Estimates for ideal, clean interfaces

| compound | functional | remark | W_sep [J m⁻²] |
|---|---|---|---|
| cubic SrPd2(110)/tetragonal Zr3Te(100) | estimated r2SCAN+rVV10 | - | 2.7 |
| tetragonal TiAl(101)/orthorhombic LaBO3(011) | estimated r2SCAN+rVV10 | this method failed a lab check: work of separation | 1.03 |
| tetragonal V3B2(100)/orthorhombic LaYO3(001) | estimated r2SCAN+rVV10 | this method failed a lab check: work of separation | 2.12 |
| cubic HfN(100)/cubic GaSb(110) | estimated r2SCAN+rVV10 | this method failed a lab check: work of separation | 1.41 |
| hexagonal MgB2(0001)/cubic TaC(100) | estimated r2SCAN+rVV10 | - | 3.12 |
| monoclinic CuAl(10-1)/hexagonal C(0001) | estimated r2SCAN+rVV10 | - | 0.38 |
| orthorhombic VB(010)/tetragonal Ba2SnO4(001) | estimated r2SCAN+rVV10 | this method failed a lab check: work of separation | 1.57 |
| tetragonal Ca4P2O(001)/cubic InAs(100) | estimated r2SCAN+rVV10 | - | 0.94 |